Machine-learning estimates, not calculations

According to ML-predicted r2SCAN+rVV10, NiSi(001)/rhombohedral GeTe(11-20) (remark: this method failed a lab check: work of separation) has an ideal work of separation (W_sep) of 1.38 J/m2.

According to ML-predicted r2SCAN+rVV10, Fm-3m Pt(111) on F-43m GaAs(111)A (remark: this method failed a lab check: work of separation) has an ideal work of separation (W_sep) of 2.31 J/m2.

According to ML-predicted r2SCAN+rVV10, Ti2AlC(0001)/NaYS2(10-14) (remark: this method failed a lab check: work of separation) has an ideal work of separation (W_sep) of 1.64 J/m2.

According to ML-predicted r2SCAN+rVV10, NiSi3P4(100)/cubic C(100) has an ideal work of separation (W_sep) of 2.04 J/m2.

At the ML-predicted r2SCAN+rVV10 level, NbPd3(001)/AlInAs2(100) [zincblende (110)] (remark: this method failed a lab check: work of separation) shows an ideal work of separation (W_sep) of 2.48 J/m2.

According to ML-predicted r2SCAN+rVV10, KNbO3(010)/SrF2(110) has an ideal work of separation (W_sep) of 0.87 J/m2.

According to ML-predicted r2SCAN+rVV10, ScAl3(111)/Ni2In3(0001) has an ideal work of separation (W_sep) of 1.83 J/m2.

According to ML-predicted r2SCAN+rVV10, In(110)/BaMg2P2(0001) (remark: this method failed a lab check: work of separation) has an ideal work of separation (W_sep) of 0.75 J/m2.

According to ML-predicted r2SCAN+rVV10, Sb2Te(0001)/Ag2ZnSnS4(001) (remark: this method failed a lab check: work of separation) has an ideal work of separation (W_sep) of 0.46 J/m2.

According to ML-predicted r2SCAN+rVV10, Nb(100)/YGe(001) has an ideal work of separation (W_sep) of 2.47 J/m2.

According to ML-predicted r2SCAN+rVV10, PtGe2(110)/KO(010) (remark: this method failed a lab check: work of separation) has an ideal work of separation (W_sep) of 0.46 J/m2.

At the ML-predicted r2SCAN+rVV10 level, Sb(0001)/Pd5B2(201) shows an ideal work of separation (W_sep) of 1.71 J/m2.